Rough figures, taken from calculations and perturbed at random

approximate DFT-r2SCAN gives Sb migration by the interstitial mechanism in AlN in P63mc (wurtzite, charge -1) (remark: r2SCAN's barrier changed by +0.52 eV from the smaller supercell to the larger, so it may not be converged in the cell's size) a 2D migration barrier in the (0 0 1) plane of 2.35 eV.
approximate DFT-r2SCAN predicts that interstitial Fe diffusion in orthorhombic YF<sub>3</sub> in #62 (orthorhombic, charge state 0, unpaired electrons: 2) (remark: The lowest form's or the saddle's largest moves, in the smaller cell and then in HSE06, add up to over 0.8 Å, so HSE06's value is less sure) has a migration barrier E<sub>m</sub> in the [0 1 0] direction of 0.56 eV.
approximate DFT-r2SCAN predicts that interstitial vanadium diffusion in tetragonal SnO<sub>2</sub> in #136 (rutile, charge state +4, unpaired electrons: 1) has a migration barrier E<sub>m</sub> in the [0 0 1] direction of 0.58 eV.
approximate DFT-HSE06 gives interstitial Ar diffusion in cubic SiGe in #216 (ordered zinc-blende, charge state 0) a migration barrier for 3D diffusion of 2.05 eV.